Machine-learning estimates, not calculations

Calculations on P4/mmm CoPt(001) on F-43m BN(110) with estimated r²SCAN+rVV10 (remark: this method failed a lab check: work of separation) yield a work of separation of 2.5 J/m2.